# Learned estimates of DFT results for possibly hypothetical materials

ML-r2SCAN meta-GGA run on calcium rhodium iridium germanide (CaRhIrGe2) in I-4m2, #119 finished: reflectance (633 nm) = 48.9 %
ML-r2SCAN meta-GGA run on Ta2PdAg in P4/mmm finished: reflectance (633 nm) = 63.3 %
ML-r2SCAN meta-GGA run on intermetallic MnGa3 in P4/mmm, #123 finished: reflectance (633 nm) = 54.4 %
ML-r2SCAN meta-GGA run on intermetallic AgCuGa3 in I4mm, #107 finished: reflectance (633 nm) = 74.5 %
ML-r2SCAN meta-GGA run on Ce2Ti4ZnSn6Ru7 in I4, #79 finished: reflectance (633 nm) = 51.4 %
ML-r2SCAN meta-GGA run on Na7Ca4MgPdAu2 in I-4m2 finished: reflectance (633 nm) = 83.6 %
ML-r2SCAN meta-GGA run on Cu5AuGe in Cmmm finished: reflectance (633 nm) = 69.7 %
ML-r2SCAN meta-GGA run on intermetallic LaRh5 in Cmmm, #65 finished: reflectance (633 nm) = 69.2 %
ML-r2SCAN meta-GGA run on Mn2V2GeSi in P4mm, #99 finished: reflectance (633 nm) = 53.9 %
ML-r2SCAN meta-GGA run on intermetallic Ba9CuGa2 in P4/mmm, #123 finished: reflectance (633 nm) = 55.4 %
ML-r2SCAN meta-GGA run on La2Pd3AgAs4 in Imm2 finished: reflectance (633 nm) = 44.4 %
ML-r2SCAN meta-GGA run on CaBa9Zn3 in C2/m finished: reflectance (633 nm) = 61.9 %
ML-r2SCAN meta-GGA run on intermetallic Pt4Cu3 in R-3, #148 finished: reflectance (633 nm) = 71.0 %
ML-r2SCAN meta-GGA run on intermetallic Y2InRb in P2_1/m, #11 finished: reflectance (633 nm) = 47.6 %
ML-r2SCAN meta-GGA run on scandium nickel boride (Sc2Ni6B) in R-3m, #166 finished: reflectance (633 nm) = 59.7 %
ML-r2SCAN meta-GGA run on intermetallic La2Pd3Al in Fmmm, #69 finished: reflectance (633 nm) = 53.9 %
ML-r2SCAN meta-GGA run on intermetallic Sr2CuGa3W4 in P-4m2, #115 finished: reflectance (633 nm) = 52.8 %
ML-r2SCAN meta-GGA run on niobium magnesium phosphide (Nb6Mg23P) in Fm-3m, #225 finished: reflectance (633 nm) = 62.1 %
ML-r2SCAN+rVV10 run on BaSi6Bi2 in C2/m, #12 finished: reflectance (633 nm) = 46.6 %
ML-r2SCAN meta-GGA run on intermetallic Cu8Al in I4/mmm, #139 finished: reflectance (633 nm) = 86.0 %
ML-r2SCAN meta-GGA run on La5Ir2Cu in I4/mcm finished: reflectance (633 nm) = 62.0 %
ML-r2SCAN meta-GGA run on intermetallic YPt16Ti12 in I-43m, #217 finished: reflectance (633 nm) = 54.2 %
ML-r2SCAN meta-GGA run on erbium molybdenum boride (ErMoB3) in P2_1/m, #11 finished: reflectance (633 nm) = 51.0 %
ML-r2SCAN meta-GGA run on LaIrAl11 in C2/m finished: reflectance (633 nm) = 73.3 %